# Learned estimates of DFT results for known or invented materials (not calculations)

ML-r2SCAN run on Cu₁₀CaSr(010) surface in Pmmm finished: work function Φ = 3.26 eV